Calculated results with some random noise added

monoclinic ZrO2, nearest-neighbour pair of one F atom in place of a host O atom and Nb substituting for Zr
functional: approximate HSE06
binding energy (positive if they attract) (F_O(+1) + Nb_Zr(0) → F_O–Nb_Zr(+1)): -0.07 eV

bulk 2H-WSe2, nearest-neighbor pair of a Ta atom occupying a W site and Cl replacing a Se atom
functional: approximate HSE06
Fermi-level-dependent binding energy at the valence band's top: 0.76 eV

bulk 2H-MoS2, O substituting for S as a nearest neighbour of substitutional W on the Mo site
functional: approximate HSE06
binding energy of the neutral pair: 0.76 eV

α-quartz SiO2, interstitial F next to a H_i interstitial
functional: approximate HSE06
remark: F_i can rearrange into a lower defect
Fermi-level-dependent binding energy at mid-gap: 2.39 eV

rhombohedral LaAlO3 in R-3c, nearest-neighbor pair of an O vacancy and a Hf_Al substitution
functional: approximate HSE06
binding energy (positive if they attract) (Hf_Al(+1) + v_O(0) + e⁻ → Hf_Al–v_O(0)): 0.09 eV

cubic BN, beryllium in place of one boron atom next to beryllium in place of one boron atom
functional: approximate HSE06
binding energy at E_F = mid-gap: -0.98 eV

monoclinic Ga2O3, Fe on Ga's site next to Zn on Ga's site
functional: approximate HSE06
complex binding energy, Fe_Ga(0) + Zn_Ga(0) → Fe_Ga–Zn_Ga(0): 0.54 eV

bixbyite In2O3, Ge-on-In substitution and the Mg-on-In substitution on neighbouring sites
functional: approximate HSE06
remark: the host may rearrange around Mg_In(+1)
pair binding energy for a Fermi level at the host's own trapped hole's level: -0.11 eV

bixbyite Y2O3, Zr on Y's site next to interstitial O
functional: approximate HSE06
binding energy of the +2 complex: -0.01 eV

4H-SiC, Ge on the Si site paired with Ti on the Si site
functional: approximate HSE06
complex binding energy with E_F at mid-gap: -0.12 eV

hexagonal La2O3 in P-3m1, Al on La's site next to Al on La's site
functional: approximate HSE06
binding energy evaluated at mid-gap: 0.26 eV

β-Si3N4, Ti_Si-V_N pair
functional: approximate HSE06
binding energy (positive if they attract) (Fermi level at mid-gap): 2.14 eV